Sr2Ga2O5 [Ima2, No. 46], vacancy on the Sr sublattice, in the growth limit that most favours this defect / ML-r²SCAN with HSE06 band edges (remark: further charges may be stable) / defect formation energy with EF halfway between the VBM and CBM 1.89 eV
Li2HgBr4 [Fd-3m, No. 227] / ML-r²SCAN+rVV10 / me* 0.32 m₀
single-layer WSi2N4 on a PtTe electrode / ML-r²SCAN+rVV10 / work per unit area to rigidly separate the interface 0.30 J m-2
MnBaMoO6 [P321, No. 150] / ML-r²SCAN+U (remark: without LO-TO splitting) / highest Γ-point phonon frequency 813 cm⁻¹
TiPt2Al4 [R-3m] / ML-r2SCAN meta-GGA / Drude plasma energy ħΩ_p 4.07 eV
(1 1 0) ErCu4Cd surface [F-43m, No. 216] / ML-r2SCAN meta-GGA / work function φ 4.18 eV
Ba2CaTeO6 [Fm-3m] / ML-r²SCANh (remark: without LO-TO splitting) / highest Γ-point phonon frequency 770 cm⁻¹
amorphous 63SiO2·22.6La2O3·10.3Ta2O5·4.1Al2O3 / ML-r2SCAN meta-GGA (remark: a learned potential made the glass) / ΔEf -3.23 eV/atom